Estimates, from a fitted model

Columns: ML-estimated lattice constant a [Å]; ML-estimated formation enthalpy per atom [eV atom⁻¹]
PtSi3 (space group No. 221) is 4.204 -0.07
In0.08Ga0.92As (space group No. 216) is 5.887 -0.39
Ti5.061Ge2.356Si0.5247B0.0583 (space group No. 193) is 7.81 -0.73
AgPF6 (space group R-3) is 5.844 -2.41
EuSr2S6 (space group No. 137) is 6.238 -1.71
Ag5KTe3 (space group P-62c) is 13.16 -0.32
PbVTa2 (space group No. 223) is 5.371 0.03
ErLiS2 (space group No. 166) is 3.956 -2.11
Ba2Cu3Sb2O2 (space group I4/mmm) is 4.310 -1.25
Nb0.98Ti0.02FeSb (space group No. 216) is 6.032 -0.33
InSbPd2 (space group No. 225) is 6.39 -0.51
Mo2GeCo2 (space group No. 127) is 7.17 -0.15
ZnCa2O2Br2 (space group No. 139) is 3.833 -2.53
Co4CeLa (space group No. 227) is 7.23 -0.21
Hf4Mn2O (space group Fd-3m) is 9.81 -0.92
Ta2NiPb3O9 (space group No. 221) is 4.651 -2.12